Learned estimates of DFT results (not simulated directly)

- Ca4Ta2O9 [P2_1/c], W substitutional on Ta: ML-HSE06 hybrid DFT (remark: further charges may be stable) transition level above valence band (+1/0) 4.06 eV
- C3H4KN9O3 [P-1], V_O migration, ion charge: -2, path: the easiest: ML-r2SCAN on a learned potential's paths migration barrier 1.01 eV
- CaCoPtGe2 [I-4m2]: ML-r2SCAN meta-GGA bulk modulus 100 GPa
- Ru5Rh [Amm2], V_Ru migration, path: the easiest: ML-r2SCAN on a learned potential's paths migration barrier 2.07 eV